ML-r2SCAN meta-GGA gives Ga3IO8 (Pm) (evaluated at temperature T = 300 K) an isotopically pure lattice thermal conductivity of 9 W/(m K).
ML-r2SCAN meta-GGA gives In2MgGeN4 (I-42m) (evaluated at temperature T = 300 K) an isotopically pure lattice thermal conductivity of 56 W/(m K).
ML-r2SCAN meta-GGA gives Cr4ScAgSe8 (F-43m) (evaluated at temperature T = 300 K) an isotopically pure lattice thermal conductivity of 5 W/(m K).
ML-r2SCAN meta-GGA gives CuY4O7 (C2/m) (evaluated at temperature T = 300 K) an isotopically pure lattice thermal conductivity of 5 W/(m K).
ML-r2SCAN+rVV10 gives ordered In0.875Al0.125As (C2) (evaluated at temperature T = 300 K) an isotopically pure lattice thermal conductivity of 13 W/(m K).
ML-r2SCAN meta-GGA predicts that K2MgO3 (Cmmm) has a mean lattice thermal conductivity with one isotope of each element at 300 K by the Boltzmann equation in r2SCAN of 2.9 W/(m K).
ML-r2SCAN+rVV10 predicts that Sb2Te2PtS9 (Pmma) (at 300 K) has an isotopically pure lattice thermal conductivity of 2.0 W/(m K).
ML-r2SCAN+U predicts that CoV3Ca4Ge2P6O27 (P4_2) (evaluated at temperature T = 300 K) has an isotopically pure lattice thermal conductivity of 1.4 W/(m K).
ML-r2SCAN+rVV10 gives TaScBa2S6 (R-3m) (temperature: 300) a mean lattice thermal conductivity with one isotope of each element at 300 K by the Boltzmann equation in r2SCAN of 1.2 W/(m K).
ML-r2SCAN meta-GGA predicts that M'-type TaGdO4 (evaluated at temperature T = 300 K) has an isotopically pure lattice thermal conductivity of 7 W/(m K).
ML-r2SCAN+rVV10 gives AcFCl2 (P6_3/mmc) a mean lattice thermal conductivity with one isotope of each element at 300 K by the Boltzmann equation in r2SCAN of 3.2 W/(m K).
ML-r2SCAN meta-GGA predicts that CsSbO3 (R-3) has a mean lattice thermal conductivity with one isotope of each element at 300 K by the Boltzmann equation in r2SCAN of 4 W/(m K).
ML-r2SCAN meta-GGA gives NaZnGa3Sb2Se2 (Immm) (temperature: 300) a mean lattice thermal conductivity with one isotope of each element at 300 K by the Boltzmann equation in r2SCAN of 2.3 W/(m K).
ML-r2SCAN+U+rVV10 gives W2V2TiNCl14 (P-1) (evaluated at temperature T = 300 K) an isotopically pure lattice thermal conductivity of 1.6 W/(m K).
ML-r2SCAN meta-GGA gives FeCuO2 (I-42d) (evaluated at temperature T = 300 K) an isotopically pure lattice thermal conductivity of 2.9 W/(m K).
ML-r2SCAN meta-GGA predicts that ZnNaAs (P4/nmm) has a mean lattice thermal conductivity with one isotope of each element at 300 K by the Boltzmann equation in r2SCAN of 2.6 W/(m K).
ML-r2SCAN meta-GGA predicts that Ba4Si4O11 (P21) (at 300 K) has an isotopically pure lattice thermal conductivity of 1.0 W/(m K).
ML-r2SCAN meta-GGA predicts that MoZr7Sr8O24 (P-1) has a mean lattice thermal conductivity with one isotope of each element at 300 K by the Boltzmann equation in r2SCAN of 4 W/(m K).
ML-r2SCAN meta-GGA predicts that Sr3O6S (P1) (evaluated at temperature T = 300 K) has an isotopically pure lattice thermal conductivity of 1.2 W/(m K).
ML-r2SCAN meta-GGA gives La3NS3 (Pnma) a mean lattice thermal conductivity with one isotope of each element at 300 K by the Boltzmann equation in r2SCAN of 2.0 W/(m K).
ML-r2SCAN meta-GGA gives Na2Nd2Cu(BO3)3 (R-3m) a mean lattice thermal conductivity with one isotope of each element at 300 K by the Boltzmann equation in r2SCAN of 1.3 W/(m K).
ML-r2SCAN meta-GGA gives ordered Sc0.75Ga0.25N (R3m) (temperature: 300) a mean lattice thermal conductivity with one isotope of each element at 300 K by the Boltzmann equation in r2SCAN of 28 W/(m K).
ML-r2SCAN meta-GGA predicts that Ga3Ag4P9Au4 (C2/m) (temperature: 300) has a mean lattice thermal conductivity with one isotope of each element at 300 K by the Boltzmann equation in r2SCAN of 0.8 W/(m K).
ML-r2SCAN meta-GGA predicts that YLi3B2N4 (P-3m1) (temperature: 300) has a mean lattice thermal conductivity with one isotope of each element at 300 K by the Boltzmann equation in r2SCAN of 7 W/(m K).